Estimates, from a fitted model

compound | ML-estimated energy of formation [eV/atom]
NaCOP: -0.83
Mn2Cd: 0.04
AgInPt: -0.31
Bi2AsF9: -2.28
LiCaF3: -3.82
Gd3LiCo7: -0.16
CuGa4O7: -2.01
Sr3Sb2 (tristrontium diantimonide): -1.14
KPI6: -0.45
Ca10PtC2N10: -0.96
MgSb [Pbca]: -0.37
RbCrBr4: -1.38
CsGaH4: -0.25
Rh2Al: -0.68
SmO(NO3): -1.79
Rh2Hf: -0.74
Fe6WO12: -1.79
GePt2: -0.39
Li7AsSe6: -1.08
Sr3N2 (strontium nitride): -0.70
YFeCl4: -1.94
Rb2P2O4 [Pbam]: -2.18
NiH2 (nickel dihydride): 0.01
Sr2Te3O8: -1.95